Rough figures, taken from calculations and perturbed at random

A complex of a substitutional O dopant and a substitutional O dopant in cubic diamond (C) was studied in approximate HSE, where its association energy for (O_{C}–O_{C})²⁻ formed from O_{C}⁻ + O_{C}⁻ (positive means attraction) equals 3.83 eV. A complex of Ga at the Si position and vanadium at the Si position in 4H-SiC was studied in approximate HSE, where its association energy for (Ga_{Si}–vanadium_{Si})⁻ formed from Ga_{Si}⁻ + vanadium_{Si}⁰ (positive means attraction) equals -0.12 eV. Within approximate HSE, a complex of Zr at the In position and the F interstitial in bixbyite In2O3 (remark: F_i can rearrange into a lower defect) is found to have an association energy for (Zr_{In}–F_{i})⁰ formed from Zr_{In}⁺ + F_{i}⁻ (positive means attraction) of 1.08 eV. Within approximate HSE, La on Hf's site next to Ti on Hf's site in HfZrO4 [Pc] (an ordered alloy) is found to have an association energy for (La_{Hf}–Ti_{Hf})²⁻ formed from La_{Hf}⁻ + Ti_{Hf}⁻ (positive means attraction) of 0.1 eV. A complex of an As-on-Ga antisite defect and an As-on-Ga antisite defect in GaAs was studied in approximate HSE, where its association energy for (As_{Ga}–As_{Ga})³⁺ formed from As_{Ga}⁺ + As_{Ga}²⁺ (positive means attraction) equals -0.16 eV. A complex of B at the Si position and the K interstitial in alpha-quartz SiO2 [P3221, No. 154] was studied in approximate HSE, where its association energy for EF at midgap (positive means attraction) equals 1.27 eV. A complex of C at the O position and W at the Hf position in m-HfO2 was studied in approximate HSE (remark: C_O–W_Hf can rearrange into a lower defect), where its association energy for (C_{O}–W_{Hf})²⁻ formed from C_{O}²⁻ + W_{Hf}⁰ (positive means attraction) equals 0.12 eV. Within approximate HSE, O on N's site next to Si on N's site in beta-Si3N4 [P63/m] (remark: some electrons of O_N–Si_N(-4) may be the host's own; O_N–Si_N(-4) may not be converged; the host may rearrange around O_N(-3); some electrons of O_N(-3) may be the host's own) is found to have an association energy for EF at the CBM (positive means attraction) of 0.21 eV. Within approximate HSE, S on As's site next to Zn on Ga's site in CuAu-I ordered InGaAs2 [P-4m2] (an ordered alloy) is found to have an association energy for neutral pair from neutral constituents (positive means attraction) of 0.64 eV. A complex of La at the Sr position and a missing O atom in tetragonal TiSrO3 was studied in approximate HSE (remark: sensitive to the host's soft mode; the perfect host can distort, which the reference lacks), where its association energy for neutral pair from neutral constituents (positive means attraction) equals -0.13 eV. A complex of Ag at the Zn position and the Li interstitial in ZnO was studied in approximate HSE, where its association energy for neutral pair from neutral constituents (positive means attraction) equals 2.43 eV. Within approximate HSE, a complex of Ge at the Ga position and Ge at the Ga position in GaN is found to have an association energy for EF at midgap (positive means attraction) of -0.7 eV. A complex of F at the O position and N at the O position in theta-Al2O3 was studied in approximate HSE, where its association energy for (F_{O}–N_{O})⁰ formed from F_{O}⁺ + N_{O}⁻ (positive means attraction) equals 0.46 eV. A complex of C at the N position and a missing N atom in cubic BN [F-43m, No. 216] was studied in approximate HSE (remark: C_N–v_N can rearrange into a lower defect; v_N can rearrange into a lower defect), where its association energy for (C_{N}–v_{N})⁺ formed from C_{N}⁰ + v_{N}⁺ (positive means attraction) equals 1.77 eV. Within approximate HSE, a complex of Be at the In position and a missing P atom in InP is found to have an association energy for EF at the VBM (positive means attraction) of 1.25 eV. A complex of a substitutional As dopant and a substitutional Bi dopant in Ge was studied in approximate HSE, where its association energy for EF at the CBM (positive means attraction) equals 0.34 eV. Within approximate HSE, a complex of N at the O position and Si at the Zr position in monoclinic ZrO2 is found to have an association energy for neutral pair from neutral constituents (positive means attraction) of 0.96 eV. A complex of N at the O position and the H interstitial in anatase (TiO2) was studied in approximate HSE (remark: the host may rearrange around N_O–H_i(+8); N_O–H_i(+8) may not be converged; the host may rearrange around N_O(+7); N_O(+7) may not be converged), where its association energy for (N_{O}–H_{i})⁸⁺ formed from N_{O}⁷⁺ + H_{i}⁺ (positive means attraction) equals -0.52 eV. Mg on Al's site next to a vacancy of Al in rhombohedral LaAlO3 [R-3c] was studied in approximate HSE (remark: the host may rearrange around Mg_Al–v_Al(+2); the host may rearrange around v_Al(+2); a lower state of v_Al(+2) may be missing), where its association energy for (Mg_{Al}–v_{Al})²⁺ formed from Mg_{Al}⁰ + v_{Al}²⁺ (positive means attraction) equals 1.33 eV. Within approximate HSE, a complex of a Ga-on-Sb antisite defect and a missing Sb atom in GaSb (remark: Ga_Sb–v_Sb(0) may not be converged; Ga_Sb–v_Sb can rearrange into a lower defect; Ga_Sb(-1) may not be converged; v_Sb can rearrange into a lower defect) is found to have an association energy for (Ga_{Sb}–v_{Sb})⁰ formed from Ga_{Sb}⁻ + v_{Sb}⁺ (positive means attraction) of 0.7 eV. A complex of Cl at the O position and Cl at the O position in cubic Cu2O [Pn-3m, No. 224] was studied in approximate HSE (remark: the host may rearrange around Cl_O(-1)), where its association energy for EF at the CBM (positive means attraction) equals 0.63 eV. Within approximate HSE, B on Si's site next to interstitial Co in diamond cubic Si [Fd-3m] is found to have an association energy for EF at the CBM (positive means attraction) of 0.33 eV. A complex of F at the O position and a missing O atom in cubic Sc2O3 [Ia-3, No. 206] was studied in approximate HSE, where its association energy for (F_{O}–v_{O})⁺ formed from F_{O}⁺ + v_{O}⁰ (positive means attraction) equals 0.14 eV. Within approximate HSE, a complex of Li at the Zn position and W at the In position in monoclinic ZnGaInO4 [P2/m, No. 10] (ordered alloy) is found to have an association energy for neutral pair from neutral constituents (positive means attraction) of 2.91 eV.